Crystal & Symmetry & Method & Bulk modulus [GPa] \\
\hline
IrAs$_3$Te$_6$ & Cm & ML-r2SCAN+rVV10 & 35.6 \\